## amorphous Ni50Hf30Co11Ta9
ML-r2SCAN meta-GGA results
remark: a learned potential made the glass; the modulus is about 15% above a fully relaxed glass's
Young modulus: 119 GPa

## amorphous N50Si40H10 at 2.799 g/cm³
ML-r2SCAN+rVV10 results
remark: a learned potential made the glass
Young modulus: 226 GPa

## a-Ga0.3Sn0.25In0.25W0.2Ox
ML-r2SCAN+rVV10 results
remark: a learned potential made the glass
Young modulus: 94 GPa

## a-(In2O3)0.613(HfO2)0.387
ML-r2SCAN+rVV10 results
remark: a learned potential made the glass
Young modulus: 115 GPa

## a-Al0.7Si0.3O0.774N0.584
ML-r2SCAN+rVV10 results
remark: a learned potential made the glass
Young modulus: 185 GPa

## a-(Ta2O5)0.493(TiO2)0.507
ML-r2SCAN+rVV10 results
remark: a learned potential made the glass
Young modulus: 98 GPa

## a-Si0.67Zr0.27B0.06O1.133N0.558
ML-r2SCAN+rVV10 results
remark: a learned potential made the glass
Young modulus: 114 GPa

## a-(ZnO)0.571(In2O3)0.264(La2O3)0.164
ML-r2SCAN+rVV10 results
remark: a learned potential made the glass
Young modulus: 90 GPa